At the ML-r2SCAN meta-GGA level, Sr2Os(OH)8 (space group P21/c) shows a bulk modulus K of 54 GPa.